Estimates, from a fitted model

Columns: ML-estimated band gap [eV]; ML-estimated formation enthalpy [eV/atom]; ML-estimated volume per atom [Å³]; ML-estimated bulk modulus [GPa]
Zn5P2O10 = 5.24 -2.2 12.10 98
CuAlSe<sub>1.8</sub>Te<sub>0.2</sub> = 2.52 -0.75 22.1 71
Cs4SnCl6 (R-3c) = 4.15 -2.0 37.3 12.0
CdO<sub>2</sub>Sm = 2.73 -2.6 15.40 114
Si<sub>0.8</sub>Ge<sub>0.2</sub>O<sub>2</sub> = 7.33 -2.9 12.75 45.6
Mg<sub>2</sub>Ge<sub>0.19</sub>Si<sub>0.81</sub> = 0.77 -0.25 21.4 55
Ca<sub>2</sub>H<sub>7</sub>N<sub>3</sub> = 4.31 -0.60 10.19 35.2
BaFBiSe<sub>2</sub> = 0.88 -1.9 27.0 40.6